Estimated by a model fitted to DFT

Calculations on a potassium(110)/hafnium oxide (100) (polar orthorhombic hafnia type) stack with ML-r²SCAN+rVV10 (remark: this method failed a lab check: a work of adhesion's change between two substrates) yield a reversible work per unit area to separate the interface into two free surfaces of 0.82 J m⁻². With ML-r²SCAN+rVV10, we obtain for Fm-3m Co2FeAl(110) on P-3m1 Ba3MgNb2O9(11-20) (remark: this method failed a lab check: work of separation) a work per unit area to separate the interface into two free surfaces of 1.31 J m⁻².